Machine-learning estimates, not calculations

baddeleyite-type HfO2, potassium–strontium defect pair (K_i–Sr_Hf) by ML-estimated HSE -> complex binding energy for Fermi level at the host's own trapped hole's level (positive if bound) -0.13 eV
2H-MoS2 (space group P63/mmc), Be on Mo's site next to Si on Mo's site by ML-estimated HSE -> complex binding energy for EF = Ev + Eg/2 (positive if bound) 0.39 eV
rutile GeO2 (space group P42/mnm), Ta on Ge's site next to interstitial F by estimated HSE -> complex binding energy for Ta_Ge^{•} + F_i′ ⇌ (Ta_Ge–F_i)^{×} (positive if bound) 0.86 eV
zinc-blende AlAs (space group F-43m), W on Al's site next to interstitial H by surrogate HSE -> complex binding energy for neutral defects (positive if bound) 2.01 eV
GaAs, beryllium–tellurium defect pair (Be_i–Te_As) by ML-estimated HSE -> complex binding energy for p-type limit, EF = Ev (positive if bound) -0.81 eV
AlN, vacancy–tin defect pair (V_Al–Sn_Al) by ML-HSE -> complex binding energy for Sn_Al^{•} + V_Al^{×} ⇌ (Sn_Al–V_Al)^{•} (positive if bound) 0.37 eV
Si, gallium–beryllium defect pair (Ga_Si–Be_Si) by ML-estimated HSE -> complex binding energy for Be_Si′′ + Ga_Si′ ⇌ (Be_Si–Ga_Si)′′′ (positive if bound) -1.13 eV
cubic Y2O3, niobium–aluminum defect pair (Nb_Y–Al_Y) by surrogate HSE -> complex binding energy for Al_Y′ + Nb_Y^{×} ⇌ (Al_Y–Nb_Y)′ (positive if bound) 0.39 eV
diamond (C), indium–vacancy pair (V_C–In_C) by estimated HSE -> complex binding energy for In_C^{×} + V_C^{•} ⇌ (In_C–V_C)^{•} (positive if bound) 9.5 eV
alpha-Al2O3 (space group R-3c), fluorine–scandium defect pair (F_i–Sc_Al) by ML-HSE -> complex binding energy for Sc_Al^{×} + F_i^{×} ⇌ (Sc_Al–F_i)^{×} (positive if bound) 0.63 eV
CuAu-I ordered InGaAs2 (space group P-4m2), Li on In's site next to Se on As's site, an ordered alloy by ML-predicted HSE -> complex binding energy for Li_In′′ + Se_As^{•} ⇌ (Li_In–Se_As)′ (positive if bound) 0.9 eV
quartz (SiO2) (space group P3221), lithium–aluminum defect pair (Li_Si–Al_Si) by estimated HSE -> complex binding energy for Al_Si′ + Li_Si^{×} ⇌ (Al_Si–Li_Si)′ (positive if bound) 1.17 eV